ML-r²SCAN+U predicts that Ca3V10Ni3O18 in C2/c has a mean sound velocity v$_m$ of 4.54 km s⁻¹.